Estimates for ideal, clean interfaces

{"compound": "film of Al₃Sc(111) on Li-terminated LiAlO₂(101) (γ-LiAlO2 structure)", "method": "estimated r2SCAN+rVV10", "remark": "this method failed a lab check: a work of adhesion's change between two substrates", "interfacial work of separation [J/m2]": 0.9}
{"compound": "Pb(001) on Zr-ended SrZrO3(101) (orthorhombic perovskite structure)", "method": "estimated r2SCAN+rVV10", "remark": "this method failed a lab check: a work of adhesion's change between two substrates", "interfacial work of separation [J/m2]": 0.6}
{"compound": "Li₂CN₂(101) deposited on CaZrO₃(100)", "method": "estimated r2SCAN+rVV10", "interfacial work of separation [J/m2]": 0.8}
{"compound": "ScAl₃(110) deposited on YSF(101̄0)", "method": "estimated r2SCAN+rVV10", "remark": "this method failed a lab check: work of separation", "interfacial work of separation [J/m2]": 1.2}